Estimated by a model fitted to DFT

ML-HSE06 predicts that an extra, interstitial O atom beside a Hf vacancy in monoclinic HfO2 has a complex binding energy for total charge -6 of -0.61 eV.